ML-r²SCAN+rVV10 predicts that Sr3Te2Po in P3m1, trigonal has an average lattice thermal conductivity κ_L at 300 K without isotope scattering (Boltzmann transport equation, r2SCAN) of 3 W/m-K.
ML-r²SCAN+rVV10 predicts that Ba6As3P in P21/c, monoclinic (at 300 K) has a lattice contribution to thermal conductivity in the isotopically pure limit of 0.6 W/m-K.
ML-r²SCAN+rVV10 predicts that Na2HfP2 (sodium hafnium phosphide) in P-3m1, trigonal (at 300 K) has a lattice contribution to thermal conductivity in the isotopically pure limit of 4 W/m-K.
ML-r2SCAN gives Cu3Ca2O4Cl2 in I4/mmm, tetragonal (at 300 K) a lattice contribution to thermal conductivity in the isotopically pure limit of 4 W/m-K.
ML-r2SCAN predicts that UTe2O6 in P-31m (at 300 K) has a lattice contribution to thermal conductivity in the isotopically pure limit of 5 W/m-K.
ML-r2SCAN gives AlCsGeO4 in Imma, orthorhombic (temperature: 300) an average lattice thermal conductivity κ_L at 300 K without isotope scattering (Boltzmann transport equation, r2SCAN) of 3.1 W/m-K.
ML-r2SCAN predicts that ScSbO4 in I41/amd, tetragonal (at 300 K) has a lattice contribution to thermal conductivity in the isotopically pure limit of 4 W/m-K.
ML-r2SCAN predicts that InHf2P3O12 in R-3c, rhombohedral has an average lattice thermal conductivity κ_L at 300 K without isotope scattering (Boltzmann transport equation, r2SCAN) of 1.0 W/m-K.